Co4TeO8 (space group P-1) | ML-r2SCAN+U | mean electron mass 3.0 m_e
LaRu₃C (space group Pm3̄m) | ML-r2SCAN+rVV10 | bulk modulus 221 GPa
a-Ge–Te–Se (14 at.% Ge, 64 at.% Te and 22 at.% Se) | ML-r2SCAN+rVV10 (remark: a learned potential made the glass) | density 5.23 g/cm³
ZnₓCd₁₋ₓSe (x = 0.5625)–In₀.₄₃₇₅Al₀.₅₆₂₅P₀.₆₂₅Sb₀.₃₇₅ heterointerface, coherently strained to (001)-oriented Zn₀.₆₂₅Cd₀.₃₇₅Se | ML-HSE06 + spin-orbit coupling (remark: this method failed a lab check) | electron barrier from the first layer into the second 0.65 eV